README: all listed values are machine-learned estimates of what the stated method would give and should not be cited as calculations or measurements. Some random noise has been added.

For the impurity-modified work of separation of the Cu(001)-on-VN(110) interface carrying chromium at a coverage of 0.27 ML (remark: this method has passed no lab check, and failed one on pairs that react), ML-estimated r²SCAN+rVV10 yields about 2.99 J/m^2.
In the ML-estimated r²SCAN description of the Ti (hcp)/Si(001) interface with arsenic substituting for Si (remark: an idealized interface), the energy of segregation (dopant at the optimal interface site minus dopant in the semiconductor) is about -0.72 eV.
With the ML-estimated HSE functional, the interstitial trapping energy (energy before capture minus energy after, neutral charge states throughout) for silicon containing an interstitial fluorine atom attached to a complex of one vacancy and three Zn on adjoining lattice sites works out to about 3.4 eV.
The ML-estimated HSE data give the binding energy E_b for neutral defects (positive = bound) for the (Sb_Ge + Co_i) complex in diamond-cubic Ge as 0.64 eV.
In this work, the work of separation (relaxed separated slabs minus the joined interface, per unit area, with the impurity on its preferred side) for NiSi(011) covered first with nitrogen at a dose of 9.1e14 cm^-2 and then with Pb(001) (remark: not checked against measurements) at the ML-estimated r²SCAN level is 0.6 J/m^2.
Entry for a defect pair of boron at the silicon position and iron at the germanium position in zinc-blende Si0.5Ge0.5 (F-43m, ordered alloy phase): ML-estimated HSE pairing energy (energy cost of separating the pair) for neutral defects = about 0.11 eV.
If ML-estimated HSE is used for Mo on Si's site next to P on Si's site in diamond cubic Si (Fd-3m), the resulting binding energy (energy cost of separating the pair) for neutral pair from neutral constituents is about 1.75 eV.
Modelling aluminum substituting for Si placed at the NiAs$_{2}$-on-Si(001) interface (remark: an idealized interface) with ML-estimated r²SCAN, one finds that the segregation energy (final minus initial energy as the dopant leaves the semiconductor interior for the best interface site) is -1.0 eV.
Going by ML-estimated r²SCAN, the relaxed interfacial work of separation for Au(111) in contact with KCl(001) across an interface containing carbon at 0.94 monolayer coverage (remark: not checked against measurements) should be 0.0 J/m^2.
Property: cumulative binding energy; system: the vacancy-centred BP2V cluster in elemental silicon (Si) (remark: all defects neutral); ML-estimated HSE value: 4.4 eV.
Estimated binding energy (positive if they attract) (between neutral defects) for a Zr–N defect pair (Zr_Si–N_O) in hafnon (hafnium silicate) (ML-estimated HSE): -0.16 eV.
[ML-estimated r²SCAN] The interfacial work of separation for TiN(001) bonded to TiSi-terminated Ti$_{5}$Si$_{3}$(0001) with 3.5 atoms of fluorine per square nanometre in between (remark: not checked against measurements) is about 0.5 J/m^2.
As for the Mn$_{i}$–V$_{Ga}$ center in InGaZnO$_4$ (indium gallium zinc oxide) (P2/m, no. 10, an ordered alloy), the E$_{bind}$ (energy released on pairing) for neutral defects with ML-estimated HSE comes out at 8.6 eV.
In ML-estimated HSE, the binding energy (positive if they attract) (between neutral defects) associated with Ni(Si)-Cd(Si) in zinc-blende Si₀.₅Ge₀.₅ (an ordered alloy) is about 0.38 eV.
With ML-estimated r²SCAN, the impurity-modified work of separation for Cu(111)/LiNbO$_{3}$(11$\bar{2}$0) with 6.1 atoms/nm² of silicon between film and substrate (remark: not checked against measurements) is about 1.12 J/m^2.
The table lists the ML-estimated r²SCAN dopant segregation energy (positive if the dopant prefers the semiconductor interior to every interface site) for the HfOs/Si(110) heterointerface hosting a single cobalt interstitial (remark: an idealized interface) as -2.7 eV.
For a system consisting of La on the Ge site paired with Bi on the Ge site in zinc-blende SiGe (F-43m, modeled as an ordered alloy), the ML-estimated HSE pairing energy for neutral pair from neutral constituents (positive if bound) is 1.5 eV.
We consider a pair made of substitutional gold and a sulfur interstitial (Au_Ge–S_i) in α-germanium, for which the ML-estimated HSE binding energy (positive if they attract) (between neutral defects) is 0.9 eV.
